Surrogate-model predictions

the WSi2(001) [I4/mmm]/K2O(110) [Fm-3m] interface was studied in ML-r²SCAN+rVV10 (remark: this method failed a lab check: work of separation), where its work of separation (WoS) equals 2 J/m^2.

Within ML-r²SCAN+rVV10, P63/mmc AlTi4N3(0001) on P4/mmm FePt(100) is found to have a work of separation (WoS) of 5 J/m^2.

Within ML-r²SCAN+rVV10, CoAl(110) on Bi2O3(−101) (bismite structure) (remark: this method failed a lab check: a work of adhesion's change between two substrates) is found to have an interfacial cleavage energy of 1.5 J/m^2.

the TaSi2(0001) [P6422]/Ru(10-11) [P63/mmc] interface was studied in ML-r²SCAN+rVV10, where its work of separation (WoS) equals 5.8 J/m^2.

the Mg(0001) [P63/mmc]/TmMg(110) [Pm-3m] interface was studied in ML-r²SCAN+rVV10, where its work of separation (WoS) equals 1.7 J/m^2.

Within ML-r²SCAN+rVV10, the TiSb2(110) [I4/mcm]/Li2O(111) [Fm-3m] interface (remark: this method failed a lab check: work of separation) is found to have a work of separation (WoS) of 0.5 J/m^2.

P63/mmc InGaO3(11-20) on Pm-3m KMnF3(100) was studied in ML-r²SCAN+rVV10, where its work of separation (WoS) equals 1.4 J/m^2.

Within ML-r²SCAN+rVV10, the Au(100) [Fm-3m]/PdSe(001) [P42/mbc] interface (remark: this method failed a lab check: work of separation) is found to have a work of separation (WoS) of 1.7 J/m^2.

the MgB2(10-11) [P6/mmm]/CuSe2(101) [Pnnm] interface was studied in ML-r²SCAN+rVV10, where its work of separation (WoS) equals 2 J/m^2.

Within ML-r²SCAN+rVV10, the Co2AlSi2(0001) [P-3m1]/MnF2(110) [P42/mnm] interface (remark: this method failed a lab check: work of separation) is found to have a work of separation (WoS) of 0.8 J/m^2.

Within ML-r²SCAN+rVV10, the Ru2B3(10-12) [P63/mmc]/Pd3Sn(100) [Pm-3m] interface is found to have a work of separation (WoS) of 4.2 J/m^2.

Within ML-r²SCAN+rVV10, the CaPtF6(01-12) [R-3]/ScF3(110) [Pm-3m] interface is found to have a work of separation (WoS) of 0.9 J/m^2.

Within ML-r²SCAN+rVV10, the TaN(10-10) [P-62m]/RuAs2(010) [Pnnm] interface (remark: this method failed a lab check: work of separation) is found to have a work of separation (WoS) of 3.3 J/m^2.

the SrWO4(101) [I41/a]/RbBr(100) [Fm-3m] interface was studied in ML-r²SCAN+rVV10, where its work of separation (WoS) equals 0.4 J/m^2.

Within ML-r²SCAN+rVV10, the LaScO3(001) [Pnma]/Sr2ZnN2(001) [I4/mmm] interface is found to have a work of separation (WoS) of 0.8 J/m^2.

the AlTi4N3(0001) [P63/mmc]/MgMoN2(0001) [P63/mmc] interface was studied in ML-r²SCAN+rVV10 (remark: this method failed a lab check: work of separation), where its work of separation (WoS) equals 2.4 J/m^2.